Properties predicted by machine learning for known or invented materials:

formula & symmetry & functional & effective mass of electrons [m0] \\
\hline
W$_{4}$Sr$_{3}$BaO$_{4}$N$_{8}$ & P1, No. 1 & ML-r²SCAN & 0.7 \\
Ca4YO(VO4)3 & P21/m & ML-r²SCAN & 8 \\
Fr3GeF9 & C2/c & ML-r²SCAN & 15 \\
V$_{3}$Ti$_{2}$Cs$_{5}$Ge$_{3}$Cl$_{24}$ & P$\bar{4}$, No. 81 & ML-r2SCAN+U+rVV10 & 15 \\
In$_{3}$Ca$_{2}$Rb$_{3}$I$_{10}$ & Cc, No. 9 & ML-r2SCAN+rVV10 & 1.1 \\
BiGdSr$_{4}$O$_{8}$ & P2/m, No. 10 & ML-r²SCAN & 0.6 \\
MnHfCaBa$_{3}$H$_{14}$ & P$\bar{1}$, No. 2 & ML-r²SCAN & 2.6 \\
Nb$_{2}$Nd$_{2}$BaO$_{9}$ & I4/mmm, No. 139 & ML-r²SCAN & 0.6 \\
monoclinic SrRuBO5 & C2/c & ML-r²SCAN & 1.5 \\
GdO$_{2}$ & C2/m, No. 12 & ML-r²SCAN & 1.8 \\
Cu$_{19}$O$_{10}$ & P2/m, No. 10 & ML-r2SCAN+U & 2.8 \\
Nb$_{4}$Rb$_{8}$I$_{7}$BrCl$_{16}$ & Cc, No. 9 & ML-r2SCAN+rVV10 & 6 \\